Estimated by a model fitted to DFT

surrogate r²SCAN+rVV10 predicts that the W(110)–Mo5Si3(101) interface (remark: this method has passed no lab check, and failed one on pairs that react) has a work of separation of 4.99 J/m².

surrogate r²SCAN+rVV10 gives a HfH2(112) [I4/mmm]/Si(111) [Fd-3m] junction (remark: this method failed a lab check: work of separation) a work of separation of 2.54 J/m².

surrogate r²SCAN+rVV10 predicts that a Hf5Te4(110) [I4/m]/RbLuS2(10-11) [R-3m] junction (remark: this method failed a lab check: work of separation) has a work of separation of 0.96 J/m².

surrogate r²SCAN+rVV10 gives a Sc4C3(110) [I-43d]/BN(110) [F-43m] junction a work of separation of 2.08 J/m².

surrogate r²SCAN+rVV10 gives a NbN(100) [Fm-3m]/MgF2(110) [P42/mnm] junction (remark: this method failed a lab check: work of separation) a work of separation of 0.9 J/m².

surrogate r²SCAN+rVV10 gives a CuScO2(11-20) [P63/mmc]/MgAl2O4(100) [Fd-3m] junction a work of separation of 2.43 J/m².

surrogate r²SCAN+rVV10 gives P63/mmc Hf(0001) on Pm-3m SrTiO3(110) (remark: this method failed a lab check: work of separation) a work of separation of 2.88 J/m².

surrogate r²SCAN+rVV10 gives the Pb(001)–MoB2(10−14) interface (remark: this method has passed no lab check, and failed one on pairs that react) a work of separation of 1.62 J/m².

surrogate r²SCAN+rVV10 gives a SiC(110) [F-43m]/HfO2(110) [Fm-3m] junction a work of separation of 2.35 J/m².

surrogate r²SCAN+rVV10 predicts that a V2B3(010) [Cmcm]/Ag3PO4(100) [P-43n] junction (remark: this method failed a lab check: work of separation) has a work of separation of 3.18 J/m².

surrogate r²SCAN+rVV10 predicts that Cmc21 MoP2(010) on P63/mmc Ti2GaC(10-10) has a work of separation of 1.73 J/m².

surrogate r²SCAN+rVV10 predicts that P63/mmc Ru(10-10) on P63/mmc Ti(0001) has a work of separation of 6.09 J/m².

surrogate r²SCAN+rVV10 predicts that a MgCu2(110) [Fd-3m]/ZrO2(100) [Pca21] junction (remark: this method failed a lab check: work of separation) has a work of separation of 1.39 J/m².

surrogate r²SCAN+rVV10 gives Pbcn Mo2C(101) on P63/mmc Ru(0001) a work of separation of 4.56 J/m².

surrogate r²SCAN+rVV10 gives a TiTe2(0001) [P-3m1]/TiSe(10-10) [P63/mmc] junction a work of separation of 0.38 J/m².

surrogate r²SCAN+rVV10 gives a ZrPtGe(100) [Pnma]/Ti(10-11) [P63/mmc] junction a work of separation of 4.08 J/m².

surrogate r²SCAN+rVV10 gives an Ir(111) [Fm-3m]/CuSe2(001) [Pnnm] junction a work of separation of 2.45 J/m².

surrogate r²SCAN+rVV10 gives an AlB2(0001) [P6/mmm]/CuSe2(001) [Pnnm] junction a work of separation of 2.01 J/m².

surrogate r²SCAN+rVV10 predicts that a Ta3B2(111) [P4/mbm]/Rh2P(111) [Fm-3m] junction has a work of separation of 3.9 J/m².

surrogate r²SCAN+rVV10 predicts that a Pd2Si(10-10) [P-62m]/Zr(0001) [P63/mmc] junction has a work of separation of 4.09 J/m².

surrogate r²SCAN+rVV10 predicts that a Sr2Nb5O9(001) [P4/mmm]/ScSb(100) [Fm-3m] junction has a work of separation of 1.46 J/m².

surrogate r²SCAN+rVV10 predicts that a Ti3AlC2(0001) [P63/mmc]/MoB(001) [I41/amd] junction has a work of separation of 5.18 J/m².

surrogate r²SCAN+rVV10 gives Pm-3m HfRu(110) on P63/mmc Sm(0001) a work of separation of 3.14 J/m².

surrogate r²SCAN+rVV10 predicts that a HoS(100) [Fm-3m]/Hf3AlN(001) [Cmcm] junction has a work of separation of 1.84 J/m².

surrogate r²SCAN+rVV10 gives a W2C(010) [Pbcn]/Pb(100) [Fm-3m] junction a work of separation of 2.29 J/m².

surrogate r²SCAN+rVV10 predicts that a PrHg(111) [Pm-3m]/TiIr3(111) [Pm-3m] junction has a work of separation of 3.28 J/m².

surrogate r²SCAN+rVV10 gives a TiGe2(111) [Fddd]/Sr2Si(100) [Pnma] junction (remark: this method failed a lab check: work of separation) a work of separation of 1.4 J/m².

surrogate r²SCAN+rVV10 gives a ZrB2(0001) [P6/mmm]/BeTe(111)B [F-43m] junction (remark: this method failed a lab check: work of separation) a work of separation of 1.95 J/m².

surrogate r²SCAN+rVV10 predicts that Fm-3m Cu(100) on P-3m1 La2O2Se(01-11) (remark: this method failed a lab check: work of separation) has a work of separation of 1.13 J/m².

surrogate r²SCAN+rVV10 gives a Na2Te(110) [Fm-3m]/InTaO4(010) [P2/c] junction a work of separation of 1.01 J/m².

surrogate r²SCAN+rVV10 gives a HoRh(110) [Pm-3m]/LaLuO3(100) [Pnma] junction (remark: this method failed a lab check: work of separation) a work of separation of 1.89 J/m².

surrogate r²SCAN+rVV10 gives an AuSn4(001) [Ccce]/SiS2(010) [Ibam] junction (remark: this method failed a lab check: work of separation) a work of separation of 0.22 J/m².